Compound	Symmetry	System	Theory	Ionization potential [eV]
monoclinic BaClO₃P(010) slab	P2₁/c	from the bulk band edges	ML-DFT-HSE06	8.12
La4P2S3	Pnnm	(010) surface, from the bulk band edges	ML-DFT-r2SCAN	4.34
monoclinic potassium lithium lead sulfide KLiPbS₂(001) slab	C2/m	from the bulk band edges	ML-DFT-HSE06	4.05
monoclinic magnesium molybdenum oxide Mg₃Mo₇O₂₄(103) slab	P2₁	from the bulk band edges	ML-DFT-HSE06	9.42
orthorhombic barium calcium titanium oxide BaCaTi₂O₆(001) slab	Amm2	from the bulk band edges	ML-DFT-r2SCAN	4.25
monoclinic Au₂O₁₆RaS₄(100) slab	C2/m	from the bulk band edges	ML-DFT-HSE06	9.66
Mg32CrV7O40	P4/m	(210) surface, from the bulk band edges	ML-r2SCAN+U	2.69
rhombohedral silver magnesium fluoride AgMgF₃(02-21) slab	R-3c	from the bulk band edges	ML-DFT-r2SCAN	6.87